ML estimates for real and hypothetical materials (not first-principles results)

formula	symmetry	case	method	remark	result
amorphous Ge–Se–S (34 at.% Ge, 32 at.% Se and 34 at.% S)	-	-	ML-HSE06	a learned potential made the glass	predicted gap without tail states 2.5 eV
La4GeAs2Se	P2/m	(001) surface	ML-r2SCAN+rVV10	-	work function 3.9 eV
amorphous Sb–P–Te–Se (22 at.% Sb, 4 at.% P, 40 at.% Te and 34 at.% Se)	-	-	ML-r2SCAN+rVV10	a learned potential made the glass	density 5.4 g/cm³
hexagonal CuAlO₂(10-10)/rock-salt MgO(100)	-	-	ML-r2SCAN+rVV10 with HSE06 band edges	-	valence offset (film less substrate) 1.3 eV
Ca₃Ni	#221	-	ML-PBEsol	-	resistivity at 300 K 15 μΩ cm
Au₉Pd₈Ga₅Mg₁₃	#107	(100)-oriented surface	ML-PBEsol	-	work function 4.2 eV
V₅Cs₂F	#164	(01-11)-oriented surface	ML-r²SCAN	-	surface energy 0.2 J/m2
BiInS3	Pnma	Ti on In's site	ML-r2SCAN+rVV10 with HSE06 band edges	further charges may be stable	transition level above valence band (+1/0) 1.5 eV
ordered GaSb₀.₁₂₅As₀.₈₇₅	#216	(As_Sb + Sb_As) defect complex, charge: 0	ML-r2SCAN+rVV10	-	energy to exchange two nearby atoms -0.3 eV
ScIn2GaNi	Cm	-	ML-r2SCAN, quasi-harmonic to first order	-	mean linear thermal expansion at 300 K by r2SCAN 15 10⁻⁶/K
Mg₂SrSb₂	#164	temperature: 300	ML-r2SCAN+rVV10	-	mean lattice thermal conductivity with one isotope of each element at 300 K by the Boltzmann equation in r2SCAN 8 W/(m K)
pyroxene-type BiGaO₃(100) covered by cubic CoGa(110)	-	-	ML-r2SCAN+rVV10	this method failed a lab check	work of separation 1.1 J/m²